1. YInTe (P4/nmm): ML-r2SCAN+D4 compression modulus 52 GPa
2. Mn₄TeSe₃ (I4̄2m, #121), temperature: 300: ML-r2SCAN+rVV10 average lattice thermal conductivity κ_L at 300 K without isotope scattering (Boltzmann transport equation, r2SCAN) 6 W/(m K)
3. Pt host with C solute at T = 900 K: ML-r2SCAN free energy of grain boundary segregation -0.3 eV
4. Lu₃CuO₅ (Pnma, #62): ML-TASK estimated energy gap 3.3 eV
5. CdS₀.₃₇₅Se₀.₆₂₅/In₀.₂₅Ga₀.₇₅Sb interface, (110) orientation, at the in-plane lattice constant of GaSb: ML-HSE06 with spin–orbit coupling (remark: this method failed a lab check) valence band offset ΔE_v (positive if lower in In₀.₂₅Ga₀.₇₅Sb) -1.7 eV
6. MgZrAg2F8 (R32): ML-r2SCAN (remark: without LO-TO splitting) highest phonon wavenumber at q = 0 (without LO–TO splitting) 559 1/cm
7. Sc₂Si₂O₇ (Fd3̄m, #227): ML-GW (G0W0 from HSE06) estimated energy gap 7.0 eV
8. LaBiIn₂O₆ (R3, #146): ML-r2SCAN compression modulus 132 GPa
9. amorphous Ge9Se66Te25: ML-r2SCAN+rVV10 (remark: a learned potential made the glass) E_form 0.0 eV atom⁻¹
10. tungsten(110) on cuprite-structured cuprous oxide (111): ML-r2SCAN+rVV10 with HSE06 band edges n-type SBH 1.0 eV
11. SnTa₂O₆ (P3̄1m, #162): ML-r2SCAN+rVV10 hole mass 0.6 m_0
12. AlCu (P4/nmm, #129), (001) face: ML-r2SCAN E_vac − E_F 4.4 eV
13. Sc₁₀TeSe₁₂S₃ (P3m1, #156): ML-r2SCAN+rVV10 heat of formation -1.9 eV atom⁻¹
14. Rb₂NaRuBr₆ (C2/m, #12): ML-r2SCAN+rVV10 (remark: without LO-TO splitting) highest phonon wavenumber at q = 0 (without LO–TO splitting) 249 1/cm
15. xenon(111) (Fm3̄m)/strontium zirconate (010) (Pnma) heterojunction: ML-r2SCAN+rVV10 with HSE06 band edges valence band offset ΔE_v (positive if lower in SrZrO₃) -1.8 eV
16. GaAs₀.₈₁₂₅Sb₀.₁₈₇₅/gallium arsenide interface, (001) orientation, at the in-plane lattice constant of In₀.₂₅Al₀.₇₅Sb: ML-HSE06 with spin–orbit coupling (remark: this method failed a lab check) valence band offset ΔE_v (positive if lower in GaAs) 0.1 eV